Estimated by a model fitted to DFT

{"compound": "zinc-blende CdTe", "space_group": "F-43m", "system": "Sn on Cd's site next to Ti on Cd's site", "method": "estimated HSE", "remark": "shallow levels aren't counted", "transition level above valence band (+3/+2) [eV]": 0.29}
{"compound": "cassiterite (tin dioxide)", "system": "complex of a Mg-for-Sn substitution and a P-for-Sn substitution", "method": "ML-HSE", "remark": "shallow levels aren't counted", "transition level above valence band (0/-1) [eV]": 1.09}
{"compound": "m-zirconia", "system": "complex of a W-for-Zr substitution and a Na interstitial", "method": "ML-estimated HSE", "remark": "shallow levels aren't counted", "transition level above valence band (+1/0) [eV]": 4.51}
{"compound": "wurtzite GaN", "space_group": "P63mc", "system": "Cu on Ga's site next to Fe on Ga's site", "method": "estimated HSE", "remark": "shallow levels aren't counted", "transition level above valence band (-1/-2) [eV]": 1.94}
{"compound": "silicon-I", "system": "complex of a substitutional Pd impurity and a substitutional Te impurity", "method": "surrogate HSE", "remark": "shallow levels aren't counted", "transition level above valence band (+2/+1) [eV]": 0.25}
{"compound": "zincblende gallium arsenide", "system": "complex of a Ti-for-Ga substitution and a Mn interstitial", "method": "surrogate HSE", "remark": "shallow levels aren't counted", "transition level above valence band (+2/+1) [eV]": 0.37}
{"compound": "m-hafnium oxide", "system": "complex of a Re-for-Hf substitution and a Fe interstitial", "method": "estimated HSE", "remark": "shallow levels aren't counted", "transition level above valence band (0/-1) [eV]": 4.61}
{"compound": "h-BN", "space_group": "P63/mmc", "system": "B on N's site next to interstitial Co", "method": "ML-estimated HSE", "remark": "shallow levels aren't counted", "transition level above valence band (+1/0) [eV]": 2.73}
{"compound": "β-silicon nitride", "space_group": "P6₃/m, No. 176", "system": "complex of a Ge-for-Si substitution and a C interstitial", "method": "surrogate HSE", "remark": "shallow levels aren't counted", "transition level above valence band (-1/-2) [eV]": 3.87}
{"compound": "rhombohedral LaAlO3", "space_group": "R-3c", "system": "Ag on Al's site next to Nb on Al's site", "method": "ML-HSE", "remark": "shallow levels aren't counted", "transition level above valence band (-1/-2) [eV]": 4.73}
{"compound": "bixbyite In2O3", "space_group": "Ia-3", "system": "As on O's site next to S on O's site", "method": "ML-estimated HSE", "remark": "shallow levels aren't counted", "transition level above valence band (+7/+5) [eV]": 0.51}
{"compound": "rutile TiO2", "space_group": "P42/mnm", "system": "C on O's site next to Hf on Ti's site", "method": "ML-estimated HSE", "remark": "shallow levels aren't counted", "transition level above valence band (+6/+4) [eV]": 2.14}
{"compound": "4H-silicon carbide", "system": "complex of a Sc-for-C substitution and a Ti-for-Si substitution", "method": "estimated HSE", "remark": "shallow levels aren't counted", "transition level above valence band (0/-1) [eV]": 1.82}
{"compound": "tungstenite (tungsten disulfide)", "space_group": "P6₃/mmc, No. 194", "system": "complex of a C-for-W substitution and a Mo-for-W substitution", "method": "ML-HSE", "remark": "shallow levels aren't counted", "transition level above valence band (-1/-2) [eV]": 1.11}
{"compound": "zircon (ZrSiO₄)", "system": "complex of a Cu-for-Zr substitution and a Zr vacancy defect", "method": "ML-estimated HSE", "remark": "shallow levels aren't counted", "transition level above valence band (-3/-5) [eV]": 2.51}
{"compound": "alpha-quartz silica", "space_group": "P3₂21, No. 154", "system": "complex of a Sr-for-Si substitution and a H interstitial", "method": "surrogate HSE", "remark": "shallow levels aren't counted", "transition level above valence band (0/-1) [eV]": 2.25}